Surrogate-model predictions

{"compound": "tetragonal Ba2CaWO6(110)/hexagonal InN(11-20) interface", "method": "estimated r2SCAN+rVV10", "work of interfacial separation [J m-2]": 1.87}
{"compound": "rhombohedral RbLaSe2(11-20)/monoclinic As2Te3(001) interface", "method": "estimated r2SCAN+rVV10", "work of interfacial separation [J m-2]": 0.44}
{"compound": "Im-3m Ra(110) on P6/mmm TaB2(0001)", "method": "estimated r2SCAN+rVV10", "work of interfacial separation [J m-2]": 2.51}
{"compound": "trigonal BaMg2Sb2(0001)/trigonal CaZn2As2(10-11) interface", "method": "estimated r2SCAN+rVV10", "work of interfacial separation [J m-2]": 0.79}
{"compound": "cubic CdS(100)/cubic Mg3NF3(100) interface", "method": "estimated r2SCAN+rVV10", "work of interfacial separation [J m-2]": 0.89}
{"compound": "cubic MgAg(100)/orthorhombic Ag2SiO3(001) interface", "method": "estimated r2SCAN+rVV10", "remark": "this method failed a lab check: work of separation", "work of interfacial separation [J m-2]": 2.63}
{"compound": "defect chalcopyrite ZnAl2Se4(100)/tetragonal Cu2HgGeS4(001) interface", "method": "estimated r2SCAN+rVV10", "work of interfacial separation [J m-2]": 0.28}
{"compound": "hexagonal ScAl3C3(0001)/rhombohedral RbLuS2(0001) interface", "method": "estimated r2SCAN+rVV10", "work of interfacial separation [J m-2]": 0.22}
{"compound": "trigonal Ti3O(0001)/tetragonal Mo2N(001) interface", "method": "estimated r2SCAN+rVV10", "work of interfacial separation [J m-2]": 4.71}
{"compound": "tetragonal TiAlN2(001) [rock salt (100)]/hcp Er(10-11) interface", "method": "estimated r2SCAN+rVV10", "work of interfacial separation [J m-2]": 2.71}
{"compound": "rhombohedral HgIn(10-14)/tetragonal BaZrN2(001) interface", "method": "estimated r2SCAN+rVV10", "remark": "this method failed a lab check: work of separation", "work of interfacial separation [J m-2]": 0.88}
{"compound": "orthorhombic AlGaN2(010) [wurtzite (10-10)]/hexagonal Na3Sb(0001) interface", "method": "estimated r2SCAN+rVV10", "work of interfacial separation [J m-2]": 0.93}
{"compound": "tetragonal CuAu(110)/cubic CaO(100) interface", "method": "estimated r2SCAN+rVV10", "remark": "this method failed a lab check: work of separation", "work of interfacial separation [J m-2]": 0.85}
{"compound": "cubic VFeSb(100)/tetragonal ThOS(001) interface", "method": "estimated r2SCAN+rVV10", "work of interfacial separation [J m-2]": 2.16}
{"compound": "tetragonal Zr2Si(001)/cubic InSb(100) interface", "method": "estimated r2SCAN+rVV10", "remark": "this method failed a lab check: work of separation", "work of interfacial separation [J m-2]": 2.64}
{"compound": "cubic PtSn2(110)/cubic antiperovskite Sr3BiN(110) interface", "method": "estimated r2SCAN+rVV10", "remark": "this method failed a lab check: work of separation", "work of interfacial separation [J m-2]": 0.9}
{"compound": "orthorhombic Pd2B(110)/rhombohedral CuInO2(11-20) interface", "method": "estimated r2SCAN+rVV10", "remark": "this method failed a lab check: work of separation", "work of interfacial separation [J m-2]": 1.62}
{"compound": "orthorhombic LaRh(010)/tetragonal Y2BiO2(101) interface", "method": "estimated r2SCAN+rVV10", "work of interfacial separation [J m-2]": 1.23}
{"compound": "Fm-3m Pb(100) on C2/c Cu6Sn5(100)", "method": "estimated r2SCAN+rVV10", "work of interfacial separation [J m-2]": 1.17}
{"compound": "monoclinic Pt5Se4(001)/cubic HfRu(100) interface", "method": "estimated r2SCAN+rVV10", "work of interfacial separation [J m-2]": 3.48}
{"compound": "orthorhombic V2B3(010)/cubic CrN(100) interface", "method": "estimated r2SCAN+rVV10", "remark": "this method failed a lab check: work of separation", "work of interfacial separation [J m-2]": 4.47}
{"compound": "I4/mcm CoSn2(101) on I4/mcm Zr2Ni(101)", "method": "estimated r2SCAN+rVV10", "work of interfacial separation [J m-2]": 3.37}
{"compound": "cubic HfN(100)/tetragonal TiSb2(110) interface", "method": "estimated r2SCAN+rVV10", "work of interfacial separation [J m-2]": 1.63}
{"compound": "Pm-3n Nb3Au(110) on Pna21 ZnGeN2(010)", "method": "estimated r2SCAN+rVV10", "remark": "this method failed a lab check: work of separation", "work of interfacial separation [J m-2]": 3.6}
{"compound": "cubic RuAl(110)/rhombohedral Ba2NF(10-14) interface", "method": "estimated r2SCAN+rVV10", "remark": "this method failed a lab check: work of separation", "work of interfacial separation [J m-2]": 1.46}
{"compound": "Pn-3m Cu2O(111) on Fm-3m Cs2GeF6(111)", "method": "estimated r2SCAN+rVV10", "work of interfacial separation [J m-2]": 0.33}
{"compound": "tetragonal Ta2Ni(110)/monoclinic Ag2ZnSiO4(010) interface", "method": "estimated r2SCAN+rVV10", "remark": "this method failed a lab check: work of separation", "work of interfacial separation [J m-2]": 3.51}
{"compound": "Pm-3m TiRu(100) on Im-3m Ta(111)", "method": "estimated r2SCAN+rVV10", "work of interfacial separation [J m-2]": 5.07}
{"compound": "I41md NbAs(001) on P42/mnm MgH2(100)", "method": "estimated r2SCAN+rVV10", "remark": "this method failed a lab check: work of separation", "work of interfacial separation [J m-2]": 2.4}
{"compound": "Pm-3m Ni3Si(100) on P63mc CdS(11-20)", "method": "estimated r2SCAN+rVV10", "remark": "this method failed a lab check: work of separation", "work of interfacial separation [J m-2]": 2.71}
{"compound": "Mn5Si3-type Ti5Si3(10-11)/trigonal BaZnO2(10-10) interface", "method": "estimated r2SCAN+rVV10", "remark": "this method failed a lab check: work of separation", "work of interfacial separation [J m-2]": 3.06}
{"compound": "3C-Ag(100)/orthorhombic Ag2BaSnSe4(010) interface", "method": "estimated r2SCAN+rVV10", "remark": "this method failed a lab check: work of separation", "work of interfacial separation [J m-2]": 0.86}